Nb3V(PO4)6 [P1] by ML-hybrid DFT (HSE06) -> predicted band gap 2.69 eV
Zn2InAl6As7Te2 [P-3] by ML-hybrid DFT (HSE06) -> predicted band gap 1.79 eV
C22H28Br2N4O2PdCr2 [P-1] by ML-hybrid DFT (HSE06) -> predicted band gap 3.57 eV
C10H24CdCl2N4S2 [P-1] by ML-hybrid DFT (HSE06) -> predicted band gap 5.05 eV
NiAlNpS3 [P2_1/m] by ML-hybrid DFT (HSE06) -> predicted band gap 0.11 eV
Li2SrSi2O6 [Pmma] by ML-DD-r2SCANH with spin-orbit coupling -> predicted band gap 8.87 eV
Hf3GeO8 [P-1] by ML-hybrid DFT (HSE06) -> predicted band gap 5.71 eV
Ca7Sb3 [P63mc] by ML-hybrid DFT (HSE06) -> predicted band gap 0.00 eV
BeZn3S4 [P-43m] by an ML model of an optimally tuned hybrid with spin-orbit coupling -> predicted band gap 4.56 eV
La2MoO4(TeO3)2 [C2/c] by ML-hybrid DFT (HSE06) -> predicted band gap 4.46 eV
Ag3Bi3ZrS8 [C2/c] by ML-DD-r2SCANH with spin-orbit coupling -> predicted band gap 1.10 eV
ScTlW2Se2O14 [Ibam] by ML-GW (G₀W₀@r2SCAN) -> predicted band gap 5.73 eV